Within ML-r2SCAN+rVV10, Li₄PuOs₂I₁₂Br₃ (space group R3̄, no. 148) is found to have a hole eff. mass (ab plane) of 3.6 m0.
Within ML-DFT-r2SCAN, Pd₆Rh₂As (space group P6̄2m, no. 189) is found to have a V/N of 14.8 Å^3/atom.